# Approximate values from a learned model for possibly hypothetical materials

ML-r2SCAN run on Hf₂Sc₃B₄Ru₁₀Rh in No. 200 finished: plasma frequency ω_p = 3.31 eV
ML-r2SCAN run on amorphous SiO2/HfO2 with an oxide layer of 75% Zn and 25% Be (remark: a learned potential made the glass; this method failed a lab check; the HfO2 is largely crystalline) finished: V_th shift = -0.204 V
ML-r2SCAN run on VNiPd14 in P4/mmm finished: predicted band-gap energy = 0.00 eV
ML-r2SCAN+rVV10 run on amorphous Al77Co12Li11 oxide (remark: a learned potential made the glass) finished: modulus of elasticity in tension = 143 GPa
ML-r2SCAN run on Pt₆Pd₈Zn₃Al₈Sr₃ in No. 139 finished: predicted band-gap energy = 0.00 eV
ML-r2SCAN+rVV10 with HSE06 band edges run on Fm-3m KF(100) on R-3m RbLaO2(10-14), fit 3 finished: valence band offset of KF with respect to RbLaO₂ = -3.57 eV
ML-r2SCAN run on Pd₂Ag₃Co₂In₁₈Ca₆ in No. 160 finished: plasma frequency ω_p = 2.98 eV
ML-r2SCAN run on OsRb₂O₃ in No. 15 finished: bulk modulus B = 33.7 GPa
ML-HSE06 run on ZnRaMg₂S₄ in No. 15, Sm_Ra center (remark: further charges may be stable; 4f levels left out) finished: trap level E_t − E_v (+/0) = 3.18 eV
ML-r2SCAN and HSE06 run on MoCuO₄ in No. 14 finished: total (electronic + ionic) dielectric constant = 8.6
ML-r2SCAN+U and HSE06 run on ordered Ba₀.₅Sr₀.₅CaSiO₄ in No. 1 finished: total (electronic + ionic) dielectric constant = 13.1
ML-r2SCAN run on Sn₂NiY in No. 62 finished: formation energy per atom = -0.57 eV atom⁻¹
an ML model of a dielectric-dependent hybrid + SOC run on junction between NaNbO₃ and Ba₀.₅Pb₀.₅TiO₃, (001) orientation, at the in-plane lattice constant of Ba₀.₅Sr₀.₅HfO₃ (remark: this method failed a lab check) finished: conduction band offset of Ba₀.₅Pb₀.₅TiO₃ with respect to NaNbO₃ = 0.12 eV
ML-r2SCAN+rVV10 with HSE06 band edges run on tetragonal ZrO₂(001)/cubic InP(110) junction finished: valence band offset of ZrO₂ with respect to InP = -3.22 eV
ML-r2SCAN run on W₃Mg₆Co₂₃N₁₆(111) surface in No. 217 finished: specific surface energy = 1.76 J/m2
ML-r2SCAN run on Co₁₄FeGaV₂ in No. 62 finished: plasma frequency ω_p = 3.03 eV
ML-r2SCAN run on Zn₇Ag₂Sc₃ in No. 166 finished: plasma frequency ω_p = 4.47 eV
ML-r2SCAN with HSE06 band edges run on Ba₂HgB₂O₆ in No. 41, V_O center, in the growth regime where the defect forms most readily (remark: further charges may be stable) finished: defect formation enthalpy with the Fermi energy at midgap = 1.92 eV
ML-r2SCAN+D3 run on a-GeTeSe (atomic ratio Ge:Te:Se = 24:29:47) (remark: a learned potential made the glass) finished: E_form = -0.07 eV atom⁻¹
ML-r2SCAN+rVV10 run on ordered CaSi₀.₇₅Ge₀.₂₅Te₃ in No. 14 finished: predicted band-gap energy = 0.84 eV
ML-HSE06 + SOC run on junction between In₀.₅Al₀.₅As₀.₅₆₂₅P₀.₄₃₇₅ and SiGe (Ge fraction 0.5), (001) orientation, at the in-plane lattice constant of InP (remark: this method failed a lab check) finished: valence band offset of In₀.₅Al₀.₅As₀.₅₆₂₅P₀.₄₃₇₅ with respect to Si₀.₅Ge₀.₅ = -0.72 eV
ML-r2SCAN+rVV10 run on Pd₂Te₃O(101̄2) surface in No. 194 finished: work function φ = 4.99 eV
ML-HSE06 run on CdC4N2H4Br2 in C2/m, Cd vacancy (remark: further charges may be stable) finished: trap level E_t − E_v (+/0) = 0.81 eV
ML-HSE06 run on Zn2CO4 in P4122, (110) surface, from the bulk band edges finished: ionization energy = 7.76 eV
ML-r2SCAN run on SnCoY(101) surface in No. 62 finished: specific surface energy = 1.08 J/m2
ML-r2SCAN run on CaSb₂O₆(010) surface in No. 63, from the bulk band edges finished: ionization energy = 6.58 eV
ML-r2SCAN run on ZrMgGe in No. 62, V_Ge⁰ center, germanium chemical potential at its upper limit finished: formation enthalpy = 3.15 eV
ML-HSE06 + SOC run on junction between CdSTe (Te fraction 0.25) and In₀.₁₈₇₅Ga₀.₈₁₂₅As₀.₅₆₂₅Sb₀.₄₃₇₅, (001) orientation, at the in-plane lattice constant of In₀.₃₇₅Al₀.₆₂₅As (remark: this method failed a lab check) finished: conduction band offset of In₀.₁₈₇₅Ga₀.₈₁₂₅As₀.₅₆₂₅Sb₀.₄₃₇₅ with respect to CdS₀.₇₅Te₀.₂₅ = 0.32 eV
ML-HSE06 run on SnFe₈Rb₂KS₁₂ in No. 140, Fe_Rb center (remark: further charges may be stable) finished: trap level E_t − E_v (0/-) = 1.56 eV
ML-HSE06 run on MgCu₂GeTe₄ in No. 121, Co_Mg center (remark: further charges may be stable) finished: trap level E_t − E_v (0/-) = 0.85 eV
ML-HSE06 run on BeS₂C₂N₂ in No. 5 finished: predicted band-gap energy = 2.98 eV
ML-r2SCAN with hybrid band edges run on Si with an a-La₀.₉Al₀.₁O₁.₅ overlayer (remark: a learned potential made the glass; this method failed a lab check) finished: conduction-edge offset (La₀.₉Al₀.₁O₁.₅ relative to Si) = 1.92 eV